Values estimated by a neural network for materials that may not exist.

We ran ML-r2SCAN, quasi-harmonic to first order on C14H19N7 in P-1 and found that its mean linear thermal expansion coefficient at 300 K from r2SCAN is 24.5 10⁻⁶/K.

When PbAsO2Cl in P212121, orthorhombic is calculated with ML-r2SCAN, quasi-harmonic to first order, the mean linear thermal expansion coefficient at 300 K from r2SCAN is 19.5 10⁻⁶/K.

We ran ML-r2SCAN, quasi-harmonic to first order on Mg3Ag2Hg in P-3m1, trigonal and found that its mean linear thermal expansion coefficient at 300 K from r2SCAN is 22.2 10⁻⁶/K.

When GeTi2O6 in C2 is calculated with ML-r2SCAN, quasi-harmonic to first order, the mean linear thermal expansion coefficient at 300 K from r2SCAN is 7.2 10⁻⁶/K.